# Predictions of a model fitted to DFT for real and hypothetical materials

rhombohedral NaRhO2(0001) with an orthorhombic FeP2(010) overlayer by ML-r²SCAN+rVV10 with HSE06 band edges => valence band lineup (FeP2 measured from NaRhO2) -0.11 eV
R-3m Bi2Te3(0001) on F-43m InP(100), fit 2 by ML-r²SCAN+rVV10 with HSE06 band edges => valence band lineup (Bi2Te3 measured from InP) -0.55 eV
trigonal Pr2O3(0001) with a trigonal CaI2(0001) overlayer, coincidence cell 2 by ML-r²SCAN+rVV10 with HSE06 band edges (remark: 4f levels left out) => valence band lineup (CaI2 measured from Pr2O3) -0.46 eV
rhombohedral ZnPtF6(01-12) with a NaCl-type KI(100) overlayer by ML-r²SCAN+rVV10 with HSE06 band edges => valence band lineup (KI measured from ZnPtF6) 2.69 eV
cubic ZnTe(110) with a cubic Ar(100) overlayer by ML-r²SCAN+rVV10 with HSE06 band edges => valence band lineup (Ar measured from ZnTe) -5.64 eV
Fm-3m Na2Se(111) on F-43m AlP(110) by ML-r²SCAN+rVV10 with HSE06 band edges => valence band lineup (Na2Se measured from AlP) 0.52 eV
layered LiNbO2(0001) with a tetragonal RbAlF4(001) overlayer by ML-r²SCAN+rVV10 with HSE06 band edges => valence band lineup (RbAlF4 measured from LiNbO2) -6.79 eV
orthorhombic LaOS(110) with an InSe(0001) [P-6m2] overlayer by ML-r²SCAN+rVV10 with HSE06 band edges => valence band lineup (InSe measured from LaOS) -1.17 eV
P-3m1 SrMg2N2(0001) on P63/mmc SrCuAs(10-12), fit 2 by ML-r²SCAN+rVV10 with HSE06 band edges => valence band lineup (SrMg2N2 measured from SrCuAs) -1.52 eV
Pnma BaCO3(100) on I-42d CuGaS2(101), fit 2 by ML-r²SCAN+rVV10 with HSE06 band edges => valence band lineup (BaCO3 measured from CuGaS2) -2.32 eV
tetragonal SnF4(001) with a monoclinic Lu2WO6(001) overlayer by ML-r²SCAN+rVV10 with HSE06 band edges => valence band lineup (Lu2WO6 measured from SnF4) 3.40 eV
rhombohedral Al2O3(01-12) with a rhombohedral Sr3P2O8(0001) overlayer by ML-r²SCAN+rVV10 with HSE06 band edges => valence band lineup (Sr3P2O8 measured from Al2O3) -0.61 eV
I4/mmm Sr4As2O(001) on Fm-3m NaCl(100) by ML-r²SCAN+rVV10 with HSE06 band edges => valence band lineup (Sr4As2O measured from NaCl) 4.03 eV
cubic RuSi(110) with a tetragonal InGaP2(100) [zincblende (110)] overlayer by ML-r²SCAN+rVV10 with HSE06 band edges => valence band lineup (InGaP2 measured from RuSi) -0.75 eV
monoclinic Pb2O3(100) with a tetragonal Ba2ZrO4(001) overlayer by ML-r²SCAN+rVV10 with HSE06 band edges => valence band lineup (Ba2ZrO4 measured from Pb2O3) -0.20 eV
R-3m BaTiF6(11-20) on R-3m RbTbSe2(0001), fit 3 by ML-r²SCAN+rVV10 with HSE06 band edges (remark: 4f levels left out) => valence band lineup (BaTiF6 measured from RbTbSe2) -6.05 eV
orthorhombic AlGaN2(100) [wurtzite (11-20)] with a cubic BaF2(111) overlayer by ML-r²SCAN+rVV10 with HSE06 band edges => valence band lineup (BaF2 measured from AlGaN2) -4.28 eV
hexagonal BN(0001) with an orthorhombic Ag2SO4(001) overlayer by ML-r²SCAN+rVV10 with HSE06 band edges => valence band lineup (Ag2SO4 measured from BN) -0.03 eV
FeTe2(0001) [P63/mmc] with a chalcopyrite MgGeAs2(001) overlayer, coincidence cell 2 by ML-r²SCAN+rVV10 with HSE06 band edges => valence band lineup (MgGeAs2 measured from FeTe2) -0.13 eV
Pm-3m KMgF3(100) on I4/mmm BaO2(001) by ML-r²SCAN+rVV10 with HSE06 band edges => valence band lineup (KMgF3 measured from BaO2) -3.63 eV
tetragonal AlInP2(100) [zincblende (110)] with a monoclinic SrBi2O4(100) overlayer by ML-r²SCAN+rVV10 with HSE06 band edges => valence band lineup (SrBi2O4 measured from AlInP2) -1.55 eV
cubic ZnAl2O4(100) with a cubic AlP(110) overlayer, coincidence cell 2 by ML-r²SCAN+rVV10 with HSE06 band edges => valence band lineup (AlP measured from ZnAl2O4) 2.66 eV
hexagonal GaN(11-20) with a cubic BaO(100) overlayer by ML-r²SCAN+rVV10 with HSE06 band edges => valence band lineup (BaO measured from GaN) -1.20 eV
Fm-3m NaCl(110) on Fm-3m PbTe(110) by ML-r²SCAN+rVV10 with HSE06 band edges => valence band lineup (NaCl measured from PbTe) -3.36 eV
tetragonal CuInS2(110) with a hexagonal Al5C3N(0001) overlayer by ML-r²SCAN+rVV10 with HSE06 band edges => valence band lineup (Al5C3N measured from CuInS2) -0.11 eV
orthorhombic BaZnF4(110) with an orthorhombic perovskite NaMgF3(010) overlayer by ML-r²SCAN+rVV10 with HSE06 band edges => valence band lineup (NaMgF3 measured from BaZnF4) -1.02 eV
orthorhombic LaRhO3(110) with a monoclinic GaTe(20-1) overlayer by ML-r²SCAN+rVV10 with HSE06 band edges => valence band lineup (GaTe measured from LaRhO3) 0.08 eV
R-3c LaAlO3(01-12) on F-43m GaAs(100) by ML-r²SCAN+rVV10 with HSE06 band edges => valence band lineup (LaAlO3 measured from GaAs) -2.86 eV
monoclinic Nb2O5(100) with a cubic CaS(100) overlayer by ML-r²SCAN+rVV10 with HSE06 band edges => valence band lineup (CaS measured from Nb2O5) 2.60 eV
P63/mmc MoTe2(0001) on P-3m1 Tm2O2S(0001), fit 2 by ML-r²SCAN+rVV10 with HSE06 band edges (remark: 4f levels left out) => valence band lineup (MoTe2 measured from Tm2O2S) 0.73 eV
orthorhombic MoO3(100) with a tetragonal Bi2O2Te(103) overlayer by ML-r²SCAN+rVV10 with HSE06 band edges => valence band lineup (Bi2O2Te measured from MoO3) 2.96 eV
defect chalcopyrite ZnIn2Se4(100) with an orthorhombic ScAlN2(010) [wurtzite (10-10)] overlayer by ML-r²SCAN+rVV10 with HSE06 band edges => valence band lineup (ScAlN2 measured from ZnIn2Se4) -0.13 eV